Rough figures, taken from calculations and perturbed at random.

The work of separation W_sep for Na(110) on Ta-ended TaN(10−11) (tungsten carbide structure), according to approximate r2SCAN+rVV10, is about 1.37 J/m2.
The entry for Fm-3m CdO(100) on Pnnm RuSb2(101) records the approximate r2SCAN+rVV10 work of separation W_sep as 1.7 J/m2.
As for the nickel disilicide (110)–indium(101) interface, the work of separation W_sep with approximate r2SCAN+rVV10 comes out at 1.30 J/m2.
Modelling the ruthenium(0001)/neodymium antimonide (100) interface with approximate r2SCAN+rVV10, one finds that the work of separation W_sep is about 2.6 J/m2.
Density functional theory with approximate r2SCAN+rVV10 puts the work of separation W_sep for the copper scandium oxide (11-20)/titanium dioxide (112) (I41/amd) interface at 1.00 J/m2.
The approximate r2SCAN+rVV10 result for the work of separation W_sep of P-3m1 ZrTe2(0001) on I-42d SiO2(001) (remark: this method failed a lab check: work of separation) is about 0.16 J/m2.
[approximate r2SCAN+rVV10] The work of separation W_sep for the Ti-terminated lead titanate (100)–copper(001) interface (remark: this method failed a lab check: a work of adhesion's change between two substrates) is 1.1 J/m2.
The predicted work of separation W_sep for the argon(100)/rhombohedral gallium oxide (01-12) interface, using approximate r2SCAN+rVV10, is about 0.10 J/m2.
In this work, the work of separation W_sep for the Sb2TeSe2(0001)/rhombohedral gallium oxide (0001) interface at the approximate r2SCAN+rVV10 level is about 0.54 J/m2.
In this work, the work of separation W_sep for the tantalum nitride (10-11) (P-62m)/TmTl(110) interface at the approximate r2SCAN+rVV10 level is about 2.67 J/m2.
System: the BaO-terminated barium zirconate (001)–palladium(001) interface (remark: this method failed a lab check: a work of adhesion's change between two substrates); functional: approximate r2SCAN+rVV10; work of separation W_sep: about 0.9 J/m2.
The entry for the Pd16S7(110)/chromium aluminum carbide (0001) interface records the approximate r2SCAN+rVV10 work of separation W_sep as about 4.2 J/m2.
Within the approximate r2SCAN+rVV10 approximation, the work of separation W_sep for the platinum diselenide (0001)/dihafnium silicide (101) interface takes the value 1.72 J/m2.
